ML-r²SCAN predicts that the hexagonal Al3 Hf3 N5 Sc12 Sn6 (0001) surface (P63/mmc) has a surface energy of 1.3 J/m2.
ML-r²SCAN gives the rhombohedral O6 Os1 Pb2 Sc1 (01-12) surface (R3) a surface energy of 0.8 J/m2.
ML-r2SCAN+rVV10 predicts that the SrBi2Ta2O9(100)/6H SiC(10-10) interface (remark: this method failed a lab check) has a work of separation of 3.3 J/m².
ML-r2SCAN, quasi-harmonic to first order gives monoclinic B4 Co2 Ga1 Mn5 (C2/m) a mean linear thermal expansion at 300 K by r2SCAN of 11 10⁻⁶/K.
ML-HSE gives amorphous Ta0.92Y0.08O2.14N0.19 (remark: a learned potential made the glass) an estimated gap with tail states of 4.0 eV.
ML-r²SCAN predicts that cubic Cr6 Ga4 La1 O24 Rh4 Sb1 (P23) has a shear modulus of 97 GPa.
ML-HSE gives amorphous Si77La16Ti7 oxide (remark: a learned potential made the glass) an estimated gap with tail states of 5.1 eV.
ML-r²SCAN gives VCo2Pd8 (C2/m) a plasma frequency of 3.2 eV.
ML-r²SCAN gives amorphous In91Mo7Ga2 oxide (remark: a learned potential made the glass) a static dielectric constant of 17.
ML-r2SCAN+rVV10 predicts that the Cd(10-10)/SrBi2Ta2O9(100) interface (remark: this method failed a lab check) has a work of separation of 0.9 J/m².
ML-r2SCAN+rVV10 predicts that amorphous TiO2-ZrO2-Lu2O3 (molar ratio 70.2:23.4:6.4) (remark: a learned potential made the glass) has a Young's modulus of 127 GPa.
ML-r2SCAN+rVV10 with HSE06 band edges predicts that P42/nmc ZrO2(001) on Cmcm SnSe(010) has a valence offset (film less substrate) of -4.2 eV.
ML-r2SCAN on a learned potential's paths predicts that In vacancy hopping in monoclinic InNbO4 (indium niobate) (C2/m) (ion charge: 3, path: the easiest) has a migration barrier of 1.6 eV.
an ML model of the study of adsorption in HSE06+D4 (starting from r2SCAN's structures) gives the (001) surface of Sc5Pd2Au (I4/mcm) an adsorption energy of Cl by HSE06+D4 of -3.3 eV.
ML-r2SCAN+rVV10 with HSE06 band edges predicts that 1L ZrS3 supported on NiSi2(111) (remark: this method failed a lab check) has an electron barrier of 0.1 eV.
ML-r2SCAN+rVV10 with HSE06 band edges gives NdHg(111) deposited on PtO2(100) (remark: this method failed a lab check; 4f levels left out) an electron barrier of 0.9 eV.
ML-HSE06 + spin-orbit coupling predicts that the SiGe (Ge content 25%)/SiGe (Ge content 56.25%) heterojunction, strained to Si0.25Ge0.75 (001) (remark: this method failed a lab check) has a hole barrier from the first layer into the second of -0.2 eV.
ML-r²SCAN predicts that rhombohedral S4 Sb5 Zn1 (R-3) has a shear modulus of 10 GPa.
ML-r2SCAN+rVV10 predicts that FePAs (Pmmn) has a formation energy of -0.2 eV/atom.
ML-r2SCAN+rVV10 with HSE06 band edges gives KPrS2(10-14)/cubic HfO2(111) (remark: 4f levels left out) a valence offset (film less substrate) of 1.7 eV.
ML-r²SCAN gives the tetragonal Mg2 N2 Zn1 (110) surface (I4/mmm) an ionization energy of 4.5 eV.
ML-r2SCAN with HSE06 band edges predicts that a N-for-S substitution (NS) in monoclinic Ga1 Na1 S2 (Cc) (in the growth that favours it most) (remark: further charges may be stable) has a formation energy with Fermi level in mid gap of 2.0 eV.
ML-r²SCAN gives crystalline Ni3Pt on amorphous HfSiO4 (remark: a learned potential made the glass; this method failed a lab check) an effective work function of 5.0 eV.
ML-RPBE predicts that the tetragonal Al2 Cu1 Pt1 (111) surface (P4/mmm) has an adsorption energy of Cl by RPBE of -1.0 eV.